Surrogate-model predictions

Fm-3m TiC(100) on P63/mmc Tc(10-10) was studied in ML-predicted r2SCAN+rVV10, where its work of separation W<sub>sep</sub> equals 3.64 J/m2.
Within ML-predicted r2SCAN+rVV10, I4/mcm Pt3Ge(112) on Pnma CaSc2O4(001) (remark: this method failed a lab check: work of separation) is found to have a work of separation W<sub>sep</sub> of 1.46 J/m2.
Fm-3m Cs2GeF6(111) on R-3m YOF(0001) was studied in ML-predicted r2SCAN+rVV10, where its work of separation W<sub>sep</sub> equals 0.26 J/m2.
Within ML-predicted r2SCAN+rVV10, a film of tetragonal CoSn<sub>2</sub>(101) on cubic Pb(100) is found to have a work of separation W<sub>sep</sub> of 0.95 J/m2.
a film of cubic BeSe(110) on tetragonal K<sub>2</sub>PdCl<sub>4</sub>(100) was studied in ML-predicted r2SCAN+rVV10, where its work of separation W<sub>sep</sub> equals 0.12 J/m2.
a film of cubic Pb(100) on trigonal SrMg<sub>2</sub>N<sub>2</sub>(10-11) was studied in ML-predicted r2SCAN+rVV10 (remark: this method failed a lab check: work of separation), where its work of separation W<sub>sep</sub> equals 0.69 J/m2.
Within ML-predicted r2SCAN+rVV10, a film of monoclinic ZrTe<sub>3</sub>(001) on trigonal CuScS<sub>2</sub>(11-20) (remark: this method failed a lab check: work of separation) is found to have a work of separation W<sub>sep</sub> of 0.37 J/m2.
a film of hexagonal Zr<sub>2</sub>N<sub>2</sub>S(0001) on rhombohedral KLaO<sub>2</sub>(0001) was studied in ML-predicted r2SCAN+rVV10, where its work of separation W<sub>sep</sub> equals 0.42 J/m2.
Fm-3m Co2MnGa(110) on I-42d AgInS2(110) was studied in ML-predicted r2SCAN+rVV10 (remark: this method failed a lab check: work of separation), where its work of separation W<sub>sep</sub> equals 1.89 J/m2.
Within ML-predicted r2SCAN+rVV10, a film of cubic NdB<sub>6</sub>(111) on tetragonal BaNb<sub>7</sub>O<sub>9</sub>(001) is found to have a work of separation W<sub>sep</sub> of 1.06 J/m2.
Within ML-predicted r2SCAN+rVV10, the interface between Sc(0001) and HfSiO<sub>4</sub>(100) (remark: this method failed a lab check: a work of adhesion's change between two substrates) is found to have a work of separation W<sub>sep</sub> of 1.84 J/m2.
Within ML-predicted r2SCAN+rVV10, a film of cubic Au(100) on orthorhombic Ca<sub>3</sub>SiO(100) (remark: this method failed a lab check: work of separation) is found to have a work of separation W<sub>sep</sub> of 2.05 J/m2.
Within ML-predicted r2SCAN+rVV10, Fm-3m Pt(110) on P42/mnm SnO2(110) (remark: this method failed a lab check: work of separation) is found to have a work of separation W<sub>sep</sub> of 1.66 J/m2.
a film of cubic Pt(111) on monoclinic Al<sub>2</sub>O<sub>3</sub>(100) was studied in ML-predicted r2SCAN+rVV10 (remark: this method failed a lab check: work of separation), where its work of separation W<sub>sep</sub> equals 0.73 J/m2.
a film of hexagonal TiB<sub>2</sub>(0001) on cubic Fe(111) was studied in ML-predicted r2SCAN+rVV10, where its work of separation W<sub>sep</sub> equals 4.9 J/m2.
I4/mmm Bi2O2Te(103) on Pm-3m KMgF3(110) was studied in ML-predicted r2SCAN+rVV10, where its work of separation W<sub>sep</sub> equals 0.52 J/m2.
Within ML-predicted r2SCAN+rVV10, a film of cubic HfC(100) on cubic V<sub>3</sub>Ge(110) is found to have a work of separation W<sub>sep</sub> of 3.59 J/m2.
Within ML-predicted r2SCAN+rVV10, I4/m Nb5Se4(110) on R-3c GaF3(01-12) (remark: this method failed a lab check: work of separation) is found to have a work of separation W<sub>sep</sub> of 0.62 J/m2.
Within ML-predicted r2SCAN+rVV10, a film of hexagonal HfB<sub>2</sub>(0001) on tetragonal Sr<sub>2</sub>ZnN<sub>2</sub>(001) (remark: this method failed a lab check: work of separation) is found to have a work of separation W<sub>sep</sub> of 2.07 J/m2.
Within ML-predicted r2SCAN+rVV10, Fm-3m InTe(110) on P4/mmm PdHg(110) is found to have a work of separation W<sub>sep</sub> of 1.37 J/m2.
Within ML-predicted r2SCAN+rVV10, a film of tetragonal La<sub>2</sub>BiO<sub>2</sub>(103) on tetragonal Pt<sub>3</sub>Ge(211) is found to have a work of separation W<sub>sep</sub> of 1.8 J/m2.
Pm-3m LiTl(111) on Pm-3m AuZn(100) was studied in ML-predicted r2SCAN+rVV10, where its work of separation W<sub>sep</sub> equals 1.91 J/m2.
a film of orthorhombic SrRuO<sub>3</sub>(010) on tetragonal AuI(001) was studied in ML-predicted r2SCAN+rVV10 (remark: this method failed a lab check: work of separation), where its work of separation W<sub>sep</sub> equals 0.62 J/m2.
Within ML-predicted r2SCAN+rVV10, Pbcn Mo2C(101) on Pnnm RuAs2(010) (remark: this method failed a lab check: work of separation) is found to have a work of separation W<sub>sep</sub> of 2.68 J/m2.
a film of tetragonal In(001) on tetragonal Gd<sub>2</sub>BiO<sub>2</sub>(001) was studied in ML-predicted r2SCAN+rVV10, where its work of separation W<sub>sep</sub> equals 1.73 J/m2.
a film of rhombohedral Ti<sub>5</sub>Al<sub>2</sub>C<sub>3</sub>(0001) on hexagonal K<sub>3</sub>Bi(10-10) was studied in ML-predicted r2SCAN+rVV10 (remark: this method failed a lab check: work of separation), where its work of separation W<sub>sep</sub> equals 0.96 J/m2.
a film of cubic Cu<sub>3</sub>Au(111) on tetragonal YVO<sub>4</sub>(110) was studied in ML-predicted r2SCAN+rVV10 (remark: this method failed a lab check: work of separation), where its work of separation W<sub>sep</sub> equals 0.73 J/m2.
Within ML-predicted r2SCAN+rVV10, the interface between Ga(010) and BaO-terminated BaSnO<sub>3</sub>(001) (remark: this method failed a lab check: a work of adhesion's change between two substrates) is found to have a work of separation W<sub>sep</sub> of 0.93 J/m2.
a film of cubic SrF<sub>2</sub>(110) on orthorhombic Sb<sub>2</sub>Se<sub>3</sub>(100) was studied in ML-predicted r2SCAN+rVV10, where its work of separation W<sub>sep</sub> equals 0.24 J/m2.
a film of hexagonal Ti<sub>2</sub>InN(0001) on tetragonal YSi<sub>2</sub>(103) was studied in ML-predicted r2SCAN+rVV10, where its work of separation W<sub>sep</sub> equals 3.53 J/m2.
a film of cubic VIr<sub>3</sub>(111) on hexagonal SrIn<sub>2</sub>P<sub>2</sub>(0001) was studied in ML-predicted r2SCAN+rVV10 (remark: this method failed a lab check: work of separation), where its work of separation W<sub>sep</sub> equals 2.75 J/m2.
Fd-3m ZrMo2(100) on Pnma ZrPtGe(100) was studied in ML-predicted r2SCAN+rVV10, where its work of separation W<sub>sep</sub> equals 4.05 J/m2.